Estimates, from a fitted model

# ML-estimated shear modulus [GPa]; ML-estimated formation enthalpy [eV per atom]; ML-estimated bulk modulus B [GPa]; ML-estimated thermal conductivity [W/m·K]; ML-estimated volume per atom [Å³ per atom]
Li<sub>0.83</sub>K<sub>0.17</sub>InSe<sub>2</sub> = 14.3 -1.00 32.4 2.25 26.4
Fm-3m Al0.02Sn0.98 = 16.3 -0.03 51 42.7 27.5
Zr0.98Sc0.02C0.94 = 166 -1.07 222 32.9 13.26
P63/mmc Ti3AlCP = 113 -0.98 158 20.5 13.73
CsLi2NiF5 = 21.7 -2.83 37.9 1.71 14.03
SrY<sub>1.5</sub>Gd<sub>0.5</sub>CuO<sub>5</sub> = 67 -3.07 131 2.07 13.28
YPt5 = 87 -0.58 200 29.0 17.64
Hf<sub>0.8</sub>Zr<sub>0.2</sub>Co<sub>0.94</sub> = 64 -0.46 154 27.9 15.92